At the ML-r2SCAN meta-GGA level, monoclinic V3MgMn4KO13 (P2_1/m) shows an effective hole mass of 11.6 m_0.
According to ML-r2SCAN meta-GGA, monoclinic VCuAg2O4 (Cc) has an effective hole mass of 2.77 m_0.
According to ML-r2SCAN meta-GGA, trigonal CuLu3O5 (P31m) has an effective hole mass of 3.9 m_0.
According to ML-r2SCAN+U, rhombohedral V3Tl2KF12 (R-3m) has an effective hole mass of 6.2 m_0.